According to ML-r2SCAN with HSE06 band edges, a Pr_Ba center in trigonal BaSr2O3 (space group P-3m1, no. 164) (in the growth environment that most promotes this defect) (remark: further charges may be stable) has a ΔH_f (E_F = E_VBM + E_g/2) of -1.82 eV. At the ML-r2SCAN with HSE06 band edges level, a V_Ge center in orthorhombic Na2Ge2S5 (space group Cmcm, no. 63) (in the growth environment that most promotes this defect) (remark: further charges may be stable) shows a ΔH_f (E_F = E_VBM + E_g/2) of 1.54 eV. According to an ML model of the study of a defect (r2SCAN, against HSE06's band edges), a Sr_Ag center in tetragonal Ag2CdSiS4 (space group I-42m, no. 121) (remark: further charges may be stable) has a ΔH_f of the defect at E_F = E_VBM + E_g/2 in its most favorable growth limit of 1.34 eV. At the ML model of the study of a defect (r2SCAN, against HSE06's band edges) level, N on O's site in SiO2 (space group Cm) (remark: further charges may be stable) shows a ΔH_f of the defect at E_F = E_VBM + E_g/2 in its most favorable growth limit of 2.61 eV. At the ML-r2SCAN with HSE06 band edges level, Al on Si's site in NaCa2Si3O8(OH) (space group P-1) (in the growth that favours it most) (remark: further charges may be stable) shows a ΔH_f (E_F = E_VBM + E_g/2) of 0.01 eV. At the ML-r2SCAN with HSE06 band edges level, a Ta_Co center in tetragonal Sr2CoTaO6 (space group I4/m, no. 87) (in the growth environment that most promotes this defect) (remark: further charges may be stable) shows a ΔH_f (E_F = E_VBM + E_g/2) of -0.51 eV. According to ML-r2SCAN with HSE06 band edges, a Ti_Nb center in monoclinic YNbO4 (yttrium niobate) (space group C2/c, no. 15) (in the growth environment that most promotes this defect) (remark: further charges may be stable) has a ΔH_f (E_F = E_VBM + E_g/2) of -0.48 eV. According to ML-r2SCAN+rVV10 with HSE06 band edges, a Li_Mg center in cubic ordered Mg0.75Zn0.25Se (space group P-43m, no. 215) (in the growth environment that most promotes this defect) (remark: further charges may be stable) has a ΔH_f (E_F = E_VBM + E_g/2) of 0.25 eV. According to an ML model of the study of a defect (r2SCAN+rVV10, against HSE06's band edges), a C_P center in rhombohedral Ca2P2Se6 (space group R-3, no. 148) (remark: further charges may be stable) has a ΔH_f of the defect at E_F = E_VBM + E_g/2 in its most favorable growth limit of 1.66 eV. At the ML-r2SCAN with HSE06 band edges level, interstitial Ag in Na2S (space group Fm-3m) (in the growth that favours it most) (remark: further charges may be stable) shows a ΔH_f (E_F = E_VBM + E_g/2) of 1.32 eV. According to ML-r2SCAN with HSE06 band edges, an In_i center in normal spinel magnesium indium sulfide (in the growth environment that most promotes this defect) (remark: further charges may be stable) has a ΔH_f (E_F = E_VBM + E_g/2) of 0.84 eV. According to ML-r2SCAN with HSE06 band edges, a Si_F center in monoclinic YGeSiH4BrF2 (space group P2/m, no. 10) (in the growth environment that most promotes this defect) (remark: further charges may be stable) has a ΔH_f (E_F = E_VBM + E_g/2) of 2.99 eV. According to ML-r2SCAN with HSE06 band edges, Ta on Mo's site in BaMoO4 (space group I41/a) (in the growth that favours it most) (remark: further charges may be stable) has a ΔH_f (E_F = E_VBM + E_g/2) of 1.18 eV. At the ML-r2SCAN+rVV10 with HSE06 band edges level, a Sb_Al center in cubic ordered Ga0.75Al0.25Sb (space group P-43m, no. 215) (in the growth environment that most promotes this defect) (remark: further charges may be stable) shows a ΔH_f (E_F = E_VBM + E_g/2) of 1.55 eV. According to ML-r2SCAN+rVV10 with HSE06 band edges, a H_i center in rhombohedral RbDyS2 (space group R-3m, no. 166) (in the growth environment that most promotes this defect) (remark: further charges may be stable) has a ΔH_f (E_F = E_VBM + E_g/2) of 1.71 eV. At the ML model of the study of a defect (r2SCAN, against HSE06's band edges) level, a Sn_N center in orthorhombic Hf3O3N2 (space group Cmcm, no. 63) (remark: further charges may be stable) shows a ΔH_f of the defect at E_F = E_VBM + E_g/2 in its most favorable growth limit of 4.91 eV. At the ML-r2SCAN with HSE06 band edges level, a V_S center in orthorhombic Zn5Si3Te9S2 (space group Pnma, no. 62) (in the growth environment that most promotes this defect) (remark: further charges may be stable) shows a ΔH_f (E_F = E_VBM + E_g/2) of 1.49 eV. At the ML-r2SCAN+rVV10 with HSE06 band edges level, a F_Se center in triclinic ScPSe3S (space group P-1, no. 2) (in the growth environment that most promotes this defect) (remark: further charges may be stable) shows a ΔH_f (E_F = E_VBM + E_g/2) of 1.32 eV. According to ML-r2SCAN with HSE06 band edges, a Hf_In center in monoclinic InHf3N5 (space group C2/m, no. 12) (in the growth environment that most promotes this defect) (remark: further charges may be stable) has a ΔH_f (E_F = E_VBM + E_g/2) of -0.38 eV. According to ML-r2SCAN with HSE06 band edges, a V_Nb center in rhombohedral Sr4Nb2MoO12 (space group R3m, no. 160) (in the growth environment that most promotes this defect) (remark: further charges may be stable) has a ΔH_f (E_F = E_VBM + E_g/2) of 3.53 eV. At the ML-r2SCAN with HSE06 band edges level, N on O's site in PbBe3Al2O7 (space group P63mc) (in the growth that favours it most) (remark: further charges may be stable) shows a ΔH_f (E_F = E_VBM + E_g/2) of 2.26 eV. According to ML-r2SCAN+rVV10 with HSE06 band edges, a C_S center in orthorhombic La2MgS4 (space group Pnma, no. 62) (in the growth environment that most promotes this defect) (remark: further charges may be stable) has a ΔH_f (E_F = E_VBM + E_g/2) of 3.77 eV. According to ML-r2SCAN+rVV10 with HSE06 band edges, a Nb_La center in rhombohedral KLaTe2 (space group R-3m, no. 166) (in the growth environment that most promotes this defect) (remark: further charges may be stable) has a ΔH_f (E_F = E_VBM + E_g/2) of 1.18 eV. At the ML model of the study of a defect (r2SCAN, against HSE06's band edges) level, a Zn_Al center in orthorhombic Sr2Al2O5 (space group Ima2, no. 46) (remark: further charges may be stable) shows a ΔH_f of the defect at E_F = E_VBM + E_g/2 in its most favorable growth limit of -0.69 eV. At the ML-r2SCAN+rVV10 with HSE06 band edges level, Cs on Sr's site in SrTe (space group Fm-3m) (in the growth that favours it most) (remark: further charges may be stable) shows a ΔH_f (E_F = E_VBM + E_g/2) of 0.53 eV. According to ML-r2SCAN with HSE06 band edges, a W_Se center in orthorhombic W3TeSe5 (space group Cmc21, no. 36) (in the growth environment that most promotes this defect) (remark: further charges may be stable) has a ΔH_f (E_F = E_VBM + E_g/2) of 5.34 eV. According to ML-r2SCAN+rVV10 with HSE06 band edges, a Ta_Mg center in rhombohedral MgAl2S4 (magnesium thioaluminate) (space group R-3m, no. 166) (in the growth environment that most promotes this defect) (remark: further charges may be stable) has a ΔH_f (E_F = E_VBM + E_g/2) of 0.57 eV. According to ML-r2SCAN with HSE06 band edges, a V_O center in cubic ordered Al1.5Ga0.5O3 (space group Ia-3, no. 206) (in the growth environment that most promotes this defect) (remark: further charges may be stable) has a ΔH_f (E_F = E_VBM + E_g/2) of 2.03 eV. At the ML-r2SCAN with HSE06 band edges level, In on Hf's site in InHf2O4N (space group Cmcm) (in the growth that favours it most) (remark: further charges may be stable) shows a ΔH_f (E_F = E_VBM + E_g/2) of 1.77 eV. At the ML-r2SCAN+rVV10 with HSE06 band edges level, an Er_Ba center in trigonal BaBe2Sb2 (space group P-3m1, no. 164) (in the growth environment that most promotes this defect) (remark: further charges may be stable) shows a ΔH_f (E_F = E_VBM + E_g/2) of 1.05 eV. According to ML-r2SCAN with HSE06 band edges, a La_Sr center in monoclinic Sr6Y2Al4O15 (space group C2, no. 5) (in the growth environment that most promotes this defect) (remark: further charges may be stable) has a ΔH_f (E_F = E_VBM + E_g/2) of -1.24 eV. According to ML-r2SCAN with HSE06 band edges, a V_Mg center in orthorhombic Ca2MgBi2 (space group Ibam, no. 72) (in the growth environment that most promotes this defect) (remark: further charges may be stable) has a ΔH_f (E_F = E_VBM + E_g/2) of 0.45 eV.